Crystal & Space group & Case & Functional & Four-phonon percentage of the total scattering rate of heat-carrying phonons \\
\hline
monoclinic Na6Dy3Al2InO12 & No. 9 & evaluated at temperature T = 300 K & ML-r2SCAN & 9.6 \\
rhombohedral BiAlO3 (bismuth aluminum oxide) & No. 146 & evaluated at temperature T = 300 K & ML-r2SCAN & 9.2 \\
orthorhombic Ag3TaTe2Se2 & No. 35 & evaluated at temperature T = 300 K & ML-r²SCAN+rVV10 & 29.4 \\
triclinic KInSiS4 & No. 2 & evaluated at temperature T = 300 K & ML-r2SCAN & 20.1 \\
monoclinic LiGa(SeO4)2 & No. 12 & evaluated at temperature T = 300 K & ML-r²SCAN+U & 19.3 \\
tetragonal AgZn2GaS4 (silver zinc gallium sulfide) & No. 121 & evaluated at temperature T = 300 K & ML-r2SCAN & 22.2 \\
tetragonal AgGaTe2 (silver gallium telluride) & No. 122 & evaluated at temperature T = 300 K & ML-r2SCAN & 27.2 \\
triclinic Al3GaSb2P2 & No. 2 & evaluated at temperature T = 300 K & ML-r2SCAN & 8.3 \\